Machine-learning estimates (not first-principles results).

TaP (space group P4/nmm, No. 129) was studied in ML-r2SCAN+rVV10, where its largest principal plasma frequency equals 5.24 eV.

Within ML-r2SCAN, Al4Pd2ZrSc (space group Amm2, No. 38) is found to have a daylight transmittance of a 10 nm film of 24.2 %.

cubic La2Hf2O7 (110) covered by bcc V (111) was studied in ML-r2SCAN+rVV10, where its interfacial dipole equals 1.54 eV.

Within ML-r2SCAN + SOC, ordered Cd0.5Zn0.5Se (space group Cm, No. 8) is found to have a spin-splitting strength α in the conduction band of 0.0777 eV Å.

Within ML-r2SCAN+rVV10, ScAgSrSe3 (space group P21/c, No. 14) (for T = 300 K) is found to have a lattice thermal conductivity along the c axis of 0.89 W/m·K.

Within ML-r2SCAN, IrFe3Y2Si4 (space group P-4m2, No. 115) is found to have a stiffness matrix element C66 of 96.7 GPa.

BaThP2O8 (space group C2/c, No. 15) (for T = 300 K) was studied in ML-r2SCAN, where its anharmonic phonon linewidth as a percentage of phonon frequency (weighted by heat capacity) equals 3.17.

Within ML-r2SCAN, Gd2Ba7Ge9O28 (space group C2221, No. 20) is found to have a predicted band-gap deformation potential dE_g/d ln V of -2.27 eV.

Within ML-r2SCAN + SOC, NaLi2Sc3S6 (space group C2/m) is found to have a linear spin-splitting coefficient for holes of 0.0000 eV Å.

RbCsSF6 (space group P3, No. 143) was studied in ML-r2SCAN shifted to the HSE06 gap, where its optical absorption edge at 1 μm⁻¹ (direct transitions only) equals 6.23 eV.

Cu3Co (space group C2/m, No. 12) was studied in ML-r2SCAN, where its stiffness matrix element C66 equals 85.8 GPa.

Within ML-r2SCAN, Sc3Pd4Ge2Sn2 (space group Immm) is found to have an ε″ (interband, 0.75 eV) of 22.7.